Estimated by a model fitted to DFT

estimated HSE06 run on bixbyite Sc2O3, one Al atom in place of a host Sc atom immediately neighbouring the Y_Sc substitutional defect (remark: shallow levels aren't counted) finished: +1/0 charge-state transition energy above the VBM = 0.56 eV
estimated HSE06 run on cuprite Cu2O, single Mn atom replacing Cu and B substituting for Cu side by side finished: energy gain upon B_Cu(0) + Mn_Cu(0) → B_Cu–Mn_Cu(0) = 0.31 eV
estimated r2SCAN run on WS2, mobile interstitial Zr with charge 0, bulk 2H finished: kinetic barrier to long-range diffusion = 1.59 eV
estimated HSE06 run on zinc-blende SiGe [F-43m], first-neighbour pair formed by S substituting for Ge and the Mn_i defect, an ordered alloy finished: binding energy, neutral complex from neutral partners = 1.13 eV
surrogate HSE06 run on monoclinic HfO2, nearest-neighbour configuration of an interstitial K atom and Y at a site normally held by Hf (remark: shallow levels aren't counted) finished: transition level above valence band (+1/0) = 0.3 eV
ML-HSE06 run on InGaZnO4 [P2/m], Na-on-In substitution paired with the Ge-on-Ga substitution at nearest-neighbour distance, an ordered alloy finished: pair binding energy (Ge_Ga(+1) + Na_In(-1) → Ge_Ga–Na_In(0)) = 0.42 eV
estimated HSE06 run on zinc-blende InP, Nb_In-V_In pair in charge state -1 finished: migration barrier = 1.86 eV
ML-estimated HSE06 run on β-Si3N4, C at a site normally held by Si as a nearest neighbour of S at a site normally held by N finished: binding energy at E_F = the valence band's top = 1.4 eV